A fitted model's guesses for real and hypothetical materials (not first-principles results)

formula	space group	theory	energy advantage of parallel spin alignment over the best alternative arrangement [meV per magnetic atom]
Y36VW5O72	P-1	ML-r²SCAN	2